Rough figures, taken from calculations and perturbed at random

Compound & Symmetry & Case & Method & Remark & Result \\
\hline
α-quartz SiO2 & - & single K interstitial and substitutional S on the O site side by side & approximate HSE06 & the host may rearrange around S_O–K_i(-1); the host may rearrange around K_i(-1) & binding energy (positive if they attract) (S_O(0) + K_i(-1) → S_O–K_i(-1)) 0.74 eV \\
wurtzite AlN & - & germanium substituting for aluminum paired with sulfur on the nitrogen site & approximate HSE06 & - & binding energy associated with Ge_Al(+1) + S_N(+1) → Ge_Al–S_N(+2) -0.31 eV \\
diamond cubic Si & - & S-on-Si substitution immediately neighbouring the Bi_Si substitutional defect & approximate HSE06 & - & binding energy (positive if they attract) (between neutral defects) 1.58 eV \\
hexagonal GaN & - & nearest-neighbor pair of a V_N vacancy and As on the N site & approximate HSE06 & - & binding energy (positive if they attract) (Fermi level at mid-gap) 0.69 eV \\
beta-Ga2O3 & C2/m & F_O substitution paired with a Ti_Ga substitution & approximate HSE06 & - & binding energy of the complex formed via F_O(+1) + Ti_Ga(0) → F_O–Ti_Ga(+1) 0.08 eV \\
polar orthorhombic HfO2 & - & Al on Hf's site next to Ti on Hf's site & approximate HSE06 & - & binding energy with the Fermi level at mid-gap 0.33 eV \\
monoclinic ZrO2 & - & Hf on the Zr site next to a V_Zr vacancy & approximate HSE06 & the host may rearrange around Hf_Zr–v_Zr(0); Hf_Zr–v_Zr can rearrange into a lower defect; the host may rearrange around v_Zr(0); v_Zr can rearrange into a lower defect & binding energy (Fermi level at the host's own trapped hole's level) -0.14 eV \\
4H-SiC & - & complex of interstitial O and interstitial O & approximate HSE06 & - & binding energy (positive if they attract) (O_i(-2) + O_i(0) → O_i–O_i(-2)) 0.94 eV \\